ML-r2SCAN+rVV10 gives Fm-3m Li2Te(111) on I4/mmm KrF2(101) an interfacial dipole shift of -2.47 eV. ML-r2SCAN+rVV10 predicts that Pnma LaScO3(100) on P63/mmc YCuO2(11-20) has an interfacial dipole shift of 0.51 eV. ML-r2SCAN+rVV10 predicts that a film of lanthanum zirconate (110) on copper indium diselenide (110) has an interfacial dipole shift of -1.33 eV. ML-r2SCAN+rVV10 gives a film of Na2HgO2(110) on silicon(100), coincidence cell 2 an interfacial dipole shift of -1.55 eV. ML-r2SCAN+rVV10 gives Pm-3m Ni3Si(111) on P63mc ZnO(0001)A, fit 2 an interfacial dipole shift of 0.14 eV. ML-r2SCAN+rVV10 gives a film of titanium dioxide (110) (P42/mnm) on lead selenide (100) an interfacial dipole shift of 0.53 eV. ML-r2SCAN+rVV10 gives a film of magnesium silicide (110) on aluminum niobate (110) an interfacial dipole shift of 0.11 eV. ML-r2SCAN+rVV10 predicts that I4/mmm HfH2(101) on R-3 CaSnO3(0001) has an interfacial dipole shift of 3.25 eV. ML-r2SCAN+rVV10 gives a film of V2MoO8(010) on lutetium niobate (010) an interfacial dipole shift of 0.59 eV. ML-r2SCAN+rVV10 predicts that a film of dinickel boride (101) on cubic cadmium selenide (110) has an interfacial dipole shift of 0.25 eV. ML-r2SCAN+rVV10 gives a film of niobium(110) on lanthanum hafnate (110) an interfacial dipole shift of 2.19 eV. ML-r2SCAN+rVV10 gives a film of phosphorus(010) on Ca3PN(110) an interfacial dipole shift of 2.38 eV.